Cs<sub>9</sub>Ca<sub>2</sub>AsH<sub>12</sub> (Pm, monoclinic) by ML-r2SCAN+rVV10 shifted to the HSE06 gap => index of refraction along c at a wavelength of 589 nm 1.93
LiB2H7 (P4122) by ML-r2SCAN shifted to the HSE06 gap => index of refraction along c at a wavelength of 589 nm 1.59
Rb<sub>2</sub>SbGaBr<sub>6</sub> (R-3, rhombohedral) by ML-r2SCAN+rVV10 shifted to the HSE06 gap => index of refraction along c at a wavelength of 589 nm 2.59
Na<sub>2</sub>MgMoO<sub>4</sub> (sodium magnesium molybdenum oxide) (Pmn2<sub>1</sub>, orthorhombic) by ML-r2SCAN+U shifted to the HSE06 gap => index of refraction along c at a wavelength of 589 nm 1.95
Cs<sub>5</sub>F<sub>4</sub>Br (P2<sub>1</sub>/m, monoclinic) by ML-r2SCAN shifted to the HSE06 gap + SOC => index of refraction along c at a wavelength of 589 nm 1.57
SrZnCuO<sub>2</sub>F<sub>2</sub> (I4/mmm, tetragonal) by ML-r2SCAN shifted to the HSE06 gap => index of refraction along c at a wavelength of 589 nm 1.66
SrGe3Pb4S14 (P-3m1) by ML-r2SCAN+rVV10 shifted to the HSE06 gap => index of refraction along c at a wavelength of 589 nm 2.96
MgZnMnF6 (P312) by ML-r2SCAN shifted to the HSE06 gap => index of refraction along c at a wavelength of 589 nm 1.47
AlCd2O4 (P-1) by ML-r2SCAN shifted to the HSE06 gap => index of refraction along c at a wavelength of 589 nm 1.99
BiCoC<sub>3</sub>O<sub>3</sub> (I4<sub>1</sub>/amd, tetragonal) by ML-r2SCAN+rVV10 shifted to the HSE06 gap => index of refraction along c at a wavelength of 589 nm 2.58
chromium thiochloride (P3m1, trigonal) by ML-r2SCAN+rVV10 shifted to the HSE06 gap => index of refraction along c at a wavelength of 589 nm 2.33
RbMnO4 (P-4) by ML-r2SCAN shifted to the HSE06 gap => index of refraction along c at a wavelength of 589 nm 2.05
CaYGa<sub>3</sub>O<sub>7</sub> (calcium yttrium gallium oxide) (Cmm2, orthorhombic) by ML-r2SCAN shifted to the HSE06 gap => index of refraction along c at a wavelength of 589 nm 1.83
LiHSnO3 (P212121) by ML-r2SCAN shifted to the HSE06 gap => index of refraction along c at a wavelength of 589 nm 1.79
Li<sub>6</sub>SeS<sub>2</sub> (C2/m, monoclinic) by ML-r2SCAN shifted to the HSE06 gap => index of refraction along c at a wavelength of 589 nm 2.05
strontium cobaltate (R-3, rhombohedral) by ML-r2SCAN+U shifted to the HSE06 gap => index of refraction along c at a wavelength of 589 nm 2.66
PmAlO<sub>3</sub> (promethium aluminum oxide) (Pnma, orthorhombic) by ML-r2SCAN shifted to the HSE06 gap => index of refraction along c at a wavelength of 589 nm 2.00
Zr<sub>3</sub>ZnSe<sub>13</sub> (zirconium zinc selenide) (P2<sub>1</sub>/m, monoclinic) by ML-r2SCAN shifted to the HSE06 gap + SOC => index of refraction along c at a wavelength of 589 nm 3.39
KNaO (potassium sodium oxide) (Cmce, orthorhombic) by ML-r2SCAN+rVV10 shifted to the HSE06 gap => index of refraction along c at a wavelength of 589 nm 1.74
GaNiH<sub>5</sub> (gallium nickel hydride) (Cmcm, orthorhombic) by ML-r2SCAN shifted to the HSE06 gap => index of refraction along c at a wavelength of 589 nm 2.65
BaC<sub>2</sub>As<sub>2</sub> (P4<sub>2</sub>mc, tetragonal) by ML-r2SCAN+rVV10 shifted to the HSE06 gap => index of refraction along c at a wavelength of 589 nm 2.85
Fr<sub>3</sub>La(AsO<sub>4</sub>)<sub>2</sub> (P-3m1, trigonal) by ML-r2SCAN shifted to the HSE06 gap => index of refraction along c at a wavelength of 589 nm 1.77
K7Mn5Ga2As10S9 (P63mc) by ML-r2SCAN+rVV10 shifted to the HSE06 gap => index of refraction along c at a wavelength of 589 nm 2.98
Cs6K2NaBiAs2 (P-6m2) by ML-r2SCAN shifted to the HSE06 gap + SOC => index of refraction along c at a wavelength of 589 nm 2.64
W<sub>2</sub>MoO<sub>4</sub>S<sub>2</sub> (P-1, triclinic) by ML-r2SCAN shifted to the HSE06 gap + SOC => index of refraction along c at a wavelength of 589 nm 3.00
Be<sub>2</sub>YSi<sub>2</sub>S<sub>7</sub> (Pmn2<sub>1</sub>, orthorhombic) by ML-r2SCAN shifted to the HSE06 gap => index of refraction along c at a wavelength of 589 nm 2.43
Cs<sub>4</sub>Na<sub>2</sub>AsP (P-6m2, hexagonal) by ML-r2SCAN+rVV10 shifted to the HSE06 gap => index of refraction along c at a wavelength of 589 nm 3.10
Cr<sub>2</sub>Se<sub>2</sub>IH (Pmm2, orthorhombic) by ML-r2SCAN+rVV10 shifted to the HSE06 gap => index of refraction along c at a wavelength of 589 nm 3.02
MgZnBeO3 (P21) by ML-r2SCAN shifted to the HSE06 gap => index of refraction along c at a wavelength of 589 nm 1.76
C<sub>10</sub>H<sub>8</sub>N<sub>2</sub>O<sub>5</sub> (Ima2, orthorhombic) by ML-r2SCAN+rVV10 shifted to the HSE06 gap => index of refraction along c at a wavelength of 589 nm 1.91
Sr<sub>2</sub>GeSe<sub>4</sub> (Ama2, orthorhombic) by ML-r2SCAN+rVV10 shifted to the HSE06 gap => index of refraction along c at a wavelength of 589 nm 2.56
Sr<sub>3</sub>CaTa<sub>2</sub>O<sub>9</sub> (strontium calcium tantalum oxide) (P-3m1, trigonal) by ML-r2SCAN shifted to the HSE06 gap => index of refraction along c at a wavelength of 589 nm 1.99